# Estimates from a network trained on simulations (not first-principles results)

We ran ML-r²SCAN+rVV10 on ordered LiBa$_{0.75}$Ca$_{0.25}$TiAsO$_{6}$ (No. 8) and found that its ΔH$_{f}$ is -2.64 eV atom⁻¹.
When ordered In$_{0.5}$Ga$_{0.5}$S (No. 160) is calculated with ML-r²SCAN+rVV10, the ΔH$_{f}$ is -0.70 eV atom⁻¹.
We ran ML-r²SCAN+rVV10 on Rb$_{3}$Lu$_{4}$AlInSb$_{7}$ (No. 2) and found that its ΔH$_{f}$ is -0.82 eV atom⁻¹.
We ran ML-r²SCAN on La$_{3}$Hf$_{2}$Zr$_{2}$N$_{8}$ (No. 166) and found that its ΔH$_{f}$ is -1.77 eV atom⁻¹.